{"formula": "amorphous germanium-tellurium-sulfur (15 at.% Ge, 64 at.% Te and 21 at.% S)", "xc": "ML-r²SCAN with HSE06's shift", "remark": "a learned potential made the glass; this method failed a lab check", "predicted Tauc optical gap [eV]": 0.71}
{"formula": "RbFe2S3", "sg": "Cmcm", "xc": "ML-r²SCAN", "static k value": 9.4}